Estimated by a model fitted to DFT

formula, method, remark, work of separation W_sep [J/m2]
Cr2AlC(10-10) deposited on SnSe(010) [Cmcm], surrogate r2SCAN+rVV10, this method failed a lab check: work of separation, 0.91
P-421c Pd4S(100) on Pm-3m ZrRh3(110), surrogate r2SCAN+rVV10, -, 3.98
NbGa3(001) deposited on HoMg(100), surrogate r2SCAN+rVV10, -, 3.04
Nb5Te4(110) deposited on KH(100), surrogate r2SCAN+rVV10, this method failed a lab check: work of separation, 0.27
ThRh3(100) deposited on Li2S(111), surrogate r2SCAN+rVV10, this method failed a lab check: work of separation, 1.27
As(0001) deposited on cubic GeTe(111), surrogate r2SCAN+rVV10, this method failed a lab check: work of separation, 0.35
LaMg3(110) deposited on Nb3Au(110), surrogate r2SCAN+rVV10, -, 3.16
Ag2BaGeS4(110) deposited on Ba2PCl(0001), surrogate r2SCAN+rVV10, -, 0.72
I4/mmm Pr2O2Te(101) on C2/m Gd3BiO3(001), surrogate r2SCAN+rVV10, -, 1.98
TiB(001) deposited on TiB2(10-12), surrogate r2SCAN+rVV10, -, 6.67
MgAu(110) deposited on HfTe2(0001), surrogate r2SCAN+rVV10, -, 0.68
film of Au(001) on sinoite-type Si2N2O(010), surrogate r2SCAN+rVV10, this method failed its lab check, 1.34
P4132 Nb3Al2C(100) on P21/m Ta2Se3(10-1), surrogate r2SCAN+rVV10, -, 1.44
Au(111) deposited on V3Sb(110), surrogate r2SCAN+rVV10, -, 3.94
RuS2(100) deposited on SrO(100), surrogate r2SCAN+rVV10, -, 0.62
P-3m1 HfTe2(0001) on Pnma GeSe(100), surrogate r2SCAN+rVV10, this method failed a lab check: work of separation, 0.33
Pm-3n Mo3Ga(110) on C2/c Pd5B2(100), surrogate r2SCAN+rVV10, -, 4.19
I4/mcm CoSn2(110) on I4/mcm W2B(101), surrogate r2SCAN+rVV10, -, 3.4
TaRu(110) deposited on tetragonal GeO2(100), surrogate r2SCAN+rVV10, this method failed a lab check: work of separation, 3.36
Cs2ZrCl6(110) deposited on rhombohedral LaAlO3(11-20), surrogate r2SCAN+rVV10, -, 0.64
Ta2N(10-10) deposited on Pb(110), surrogate r2SCAN+rVV10, -, 2.14
TaTe2(20-1) deposited on YZn(110), surrogate r2SCAN+rVV10, -, 1.42
CuAl2(211) deposited on Ar(111), surrogate r2SCAN+rVV10, this method failed a lab check: work of separation, 0.15
film of Re(0001) on HfO2(001) (baddeleyite type), surrogate r2SCAN+rVV10, this method failed a lab check: a work of adhesion's change between two substrates, 1.6